non-crystalline Al₀.₆₆W₀.₂₂Hf₀.₁₂O₁.₈₉ was studied in ML-r2SCAN with HSE06's shift (remark: a learned potential made the glass; this method failed a lab check), where its estimated Tauc gap equals 4.3 eV.